At the ML model of a dielectric-dependent hybrid+SOC level, the junction between AgTaO3 and Ba0.5Sr0.5Zr0.75Sn0.25O3, coherently strained to (001)-oriented AgTa0.25Sb0.75O3 (remark: this method failed a lab check) shows a valence band offset Ev(AgTaO3) − Ev(Ba0.5Sr0.5Zr0.75Sn0.25O3) of 1.04 eV. At the ML-r²SCAN on a learned potential's paths level, rhodium interstitial migration in Pb2AuRh (P-3m1) (path: the easiest) shows a migration barrier of 0.89 eV. According to ML-r2SCAN, ThIn (P4/mmm) has a Drude plasma frequency of 4.70 eV. At the ML model of the study of adsorption in HSE06 (starting from r²SCAN's structures) level, a Ga3GdAs4O16(1-10) slab (P-1) shows an OH adsorption energy (HSE06) of 2.02 eV. According to ML-r2SCAN, a WReMg7(001) slab (Pnna) has a vacuum work function of 3.47 eV. At the ML-DD-RSH-CAM level, C_S in InMg2AgS4 (I-42m) (remark: further charges may be stable) shows a (-1/0) charge transition level above the VBM of 2.34 eV. According to ML-r2SCAN, Ge14Sb44Se42 glass (at.%) (remark: a learned potential made the glass) has a low-frequency dielectric constant of 28.0. According to ML-HSE06, O_i in ZrSr2O4 (P21/c) (remark: further charges may be stable) has a (0/+1) charge transition level above the VBM of 0.75 eV. According to ML-r2SCAN, LaGdP2O8 (F-43m) has an electron effective mass of 34 m0. According to ML-r²SCAN with HSE06 band edges, Mn_Zr in Zr7Ba2O16 (R-3) (remark: further charges may be stable) has a (0/+1) charge transition level above the VBM of 1.06 eV. According to ML-RPBE, the (100) surface of YTe (Fm-3m) has a DFT-RPBE OH adsorption energy of -1.27 eV. At the ML-r²SCAN and r²SCAN+rVV10 level, Cu2Cs2Te3Se4S (C2/m) shows a static dielectric constant of 14.6. At the ML-r²SCAN+rVV10 level, Co3MnSe4 (Pmn21) shows a κL (avg., isotopically pure, 300 K, r2SCAN-BTE) of 6.9 W/m·K. According to ML-r2SCAN, Cr10Np5Rb6K4S30 (C2/m) (temperature: 300) has a κL (avg., isotopically pure, 300 K, r2SCAN-BTE) of 2.16 W/m·K. According to ML-r²SCAN+rVV10, Y2La6CaSr3Se16 (P-1) has an electron effective mass of 0.81 m0. According to ML-r2SCAN, Nb4BC2 (Cmcm) has a Drude plasma frequency of 3.10 eV. According to ML-r2SCAN, the N_S + S_N antisite pair in Cu4NS (P2/m) (charge: 0) has a defect formation energy E_form of a closely spaced antisite pair of 2.23 eV. At the ML-r2SCAN level, Y0.44Si0.44Ta0.12O1.227N0.409 glass (remark: a learned potential made the glass) shows a formation energy of -2.81 eV/atom. According to ML-HSE06 on a learned potential's paths, vacancy-mediated calcium self-diffusion in MoNiCa2O6 (C2/m) (ion charge: 2, path: the easiest) has a migration barrier of 1.97 eV. According to ML-r²SCAN+rVV10, Zr27Se48S25 glass (at.%) (remark: a learned potential made the glass) has a formation energy of -1.11 eV/atom. At the ML-r²SCAN with HSE06 band edges level, Y3Si5 on GaN(000-1) (remark: this method failed a lab check) shows an n-type SBH of 0.06 eV. According to ML-r²SCAN+rVV10, amorphous Ge50Al38In12 oxide (remark: a learned potential made the glass) has a dens. of 4.25 g/cm³. According to ML-r²SCAN+rVV10, TiS3 monolayer contacted by Td-WTe2 has an unrelaxed work of separation W_sep of 0.30 J/m2. According to ML-r2SCAN, (Al2O3)0.352(SiO2)0.438(La2O3)0.211 glass (remark: a learned potential made the glass) has an estimated energy gap including band tails of 4.33 eV. According to ML-r²SCAN+rVV10 with HSE06 band edges, ZrSiO4(110) deposited on IrP3(110) has a valence band offset Ev(ZrSiO4) − Ev(IrP3) of -4.93 eV. At the ML-r2SCAN level, amorphous SiO2/HfO2 with an oxide layer of 75% In and 25% Cs (remark: a learned potential made the glass; this method failed a lab check; the HfO2 is largely crystalline) shows a shift in threshold voltage of -0.736 V. At the ML-r2SCAN level, V_S (q = 0) in FeLiCsS2 (Cmme) (S-rich) shows an E_form of 4.17 eV. According to ML-r2SCAN, an YSi contact to GaAs(100) has an interfacial energy σ of -0.58 J/m2. At the ML-r²SCAN+rVV10 level, HgRb4As2S8 (P-1) shows an effective mass (holes) of 3.6 m0. At the ML-r2SCAN level, Cu2BiNaF8 (C2/c) shows a bulk elastic modulus of 59 GPa. According to ML-r2SCAN, YNp3Ag3I12Br6 (P21) has a shear modulus of 4.76 GPa. At the ML-r2SCAN level, SiAgGe2Au4 (P-3m1) shows an estimated band gap of 0.00 eV.